Estimated by a model fitted to DFT

Compound	Theory	Remark	Work per unit area to separate the interface into two free surfaces [J m⁻²]
cubic TmTl (111) grown on cubic LuRh2 (111)	ML-estimated r²SCAN+rVV10	-	3.78
Fm-3m HoAs(100) on Pnnm FeSe2(101)	ML-estimated r²SCAN+rVV10	this method failed a lab check: work of separation	1.17
rhombohedral PdCoO2 (0001) grown on orthorhombic ZnO2H2 (010)	ML-estimated r²SCAN+rVV10	this method failed a lab check: work of separation	1.99
cubic Fe (111) grown on cubic ZrO2 (110)	ML-estimated r²SCAN+rVV10	this method failed a lab check: work of separation	2.09
P-6m2 NbN(10-11) on I41md TaP(001)	ML-estimated r²SCAN+rVV10	-	4.01
tetragonal CuAu (001) grown on tetragonal NbIr (101)	ML-estimated r²SCAN+rVV10	-	3.81
hexagonal NbGe2 (10-10) grown on cubic ZrC (100)	ML-estimated r²SCAN+rVV10	-	2.36
cubic TiCoSb (110) grown on cubic RbI (110)	ML-estimated r²SCAN+rVV10	-	0.65
orthorhombic TiGe2 (001) grown on tetragonal ZrO2 (001)	ML-estimated r²SCAN+rVV10	this method failed a lab check: work of separation	1.47
cubic Sr3SnO (100) grown on hexagonal Os (10-10)	ML-estimated r²SCAN+rVV10	-	2.35
cubic ScPd3 (111) grown on tetragonal In (110)	ML-estimated r²SCAN+rVV10	-	2.45
hexagonal ScB2 (0001) grown on rhombohedral RbLaO2 (0001)	ML-estimated r²SCAN+rVV10	this method failed a lab check: work of separation	0.8
Pmmn Ag3Sn(001) on Pnma PtSi(100)	ML-estimated r²SCAN+rVV10	-	1.99
P6/mmm NbAu2(10-11) on Pm-3m SmRh(110)	ML-estimated r²SCAN+rVV10	-	3.07
P4/nmm Ba2OTe(001) on Fm-3m SrSe(100)	ML-estimated r²SCAN+rVV10	-	0.31
tetragonal Zr3GeO8 (101) grown on monoclinic Ta2O5 (100)	ML-estimated r²SCAN+rVV10	-	1.72